# Surrogate-model predictions for materials that may not exist (not calculations)

Calculations on cubic Cu3TaTe4(110) deposited on tetragonal CuGaS2(110) with ML-r²SCAN+rVV10 with HSE06 band edges yield a band offset VBM(film) − VBM(substrate) of 0.72 eV. Calculations on Si replacing Ga (Si_Ga) in GaN (F-43m) with ML-DD-RSH-CAM (remark: further charges may be stable) yield a trap level E_t − E_v (+/0) of 3.46 eV. Calculations on CoPdTe2 (R-3m) with ML-r2SCAN yield a formation energy from the elements of -0.16 eV/atom. Calculations on the (10-14) surface of SnGe3O6 (R3) with ML-r2SCAN yield a valence band maximum below the vacuum level of 5.88 eV. With ML-r2SCAN, we obtain for amorphous B74Si26 oxynitride with 35% N (remark: a learned potential made the glass) a dielectric constant κ (static) of 4.26. With ML-GW (G₀W₀@r²SCAN), we obtain for Tl4Ti2NH2OF15 (P1) a predicted energy gap of 6.34 eV. With ML-r²SCAN+rVV10, we obtain for Mg2CdTe3 (Cmc21) a hole effective mass m_p* of 1.03 mₑ. With ML-r²SCAN+rVV10, we obtain for hexagonal TaS2(0001) on tetragonal Cr5B3(112) (remark: this method failed a lab check) a work of separation per unit area of 2.84 J/m2. Calculations on a native F interstitial (F_i) in ordered Li3Al0.5Ga0.5F6 (Pna2_1) with ML-DD-RSH-CAM (remark: further charges may be stable) yield a trap level E_t − E_v (0/-) of 5.60 eV. Calculations on PtSe(121) (P4_2/m) with ML-RPBE yield an energy of nitrogen adsorption with the revised Perdew–Burke–Ernzerhof (RPBE) functional of 1.56 eV. With ML-r2SCAN, we obtain for largely disordered Sc3Ni/amorphous SiO2 (remark: a learned potential made the glass; this method failed a lab check) an effective work function of the metal on the dielectric of 3.25 eV. Calculations on an amorphous Al0.9Si0.1O1.55/InGaAs2 stack with ML-r²SCAN with hybrid band edges (remark: a learned potential made the glass; this method failed a lab check) yield a conduction band offset (CBO, the insulator relative to the semiconductor) of 3.26 eV.